Surrogate-model predictions

Formula	Method	Remark	Result
Al (001) bonded to rock salt-type NbC (001)	ML-r²SCAN+rVV10	this method has passed no lab check, and failed one on pairs that react	work of interfacial separation per unit area 1.7 J m⁻²
Au(111) on TiB(101) (FeB structure)	ML-r²SCAN+rVV10	this method has passed no lab check, and failed one on pairs that react	work of interfacial separation per unit area 2.88 J m⁻²
Se (10-10) (P3_121)/MgV2O6 (001) (C2/m) stack	ML-r²SCAN+rVV10	-	interface separation energy 0.26 J m⁻²
Im-3m Ta(100) on Ibam SiSe2(010)	ML-r²SCAN+rVV10	this method failed a lab check: work of separation	interface separation energy 2.46 J m⁻²
PdCu3 (100) (Pm-3m)/IrGe (001) (Pnma) stack	ML-r²SCAN+rVV10	-	interface separation energy 2.93 J m⁻²
I4/mmm Pt2Si(100) on R-3m RbLuSe2(10-14)	ML-r²SCAN+rVV10	this method failed a lab check: work of separation	interface separation energy 1.01 J m⁻²
YbHg (111) (Pm-3m)/CoGa3 (111) (P4_2/mnm) stack	ML-r²SCAN+rVV10	-	interface separation energy 2.21 J m⁻²
P-3m1 Ta2C(01-11) on Cmcm Fe3Al2Si4(001)	ML-r²SCAN+rVV10	-	interface separation energy 4.06 J m⁻²
P213 PdGa(100) on F-43m BN(100)	ML-r²SCAN+rVV10	this method failed a lab check: work of separation	interface separation energy 2.38 J m⁻²
BaO2 (001) (I4/mmm)/LaCrO3 (100) (Pnma) stack	ML-r²SCAN+rVV10	-	interface separation energy 0.86 J m⁻²
ScSe (100) (Fm-3m)/Y2S3 (10-1) (P2_1/m) stack	ML-r²SCAN+rVV10	this method failed a lab check: work of separation	interface separation energy 0.73 J m⁻²
Pm-3m YbHg(100) on R-3c LaAlO3(10-14)	ML-r²SCAN+rVV10	this method failed a lab check: work of separation	interface separation energy 1.53 J m⁻²
Mg (0001) bonded to fluorite-type CeO2 (111)	ML-r²SCAN+rVV10	this method failed a lab check: a work of adhesion's change between two substrates	work of interfacial separation per unit area 1.69 J m⁻²
TiTc (110) (Pm-3m)/AlInAs2 (100) (P-4m2) [zincblende (110)] stack	ML-r²SCAN+rVV10	this method failed a lab check: work of separation	interface separation energy 2.56 J m⁻²
YZn (111) (Pm-3m)/V (110) (Im-3m) stack	ML-r²SCAN+rVV10	-	interface separation energy 3.26 J m⁻²
TaAs (001) (I4_1md)/HfSi (210) (Pnma) stack	ML-r²SCAN+rVV10	-	interface separation energy 3.64 J m⁻²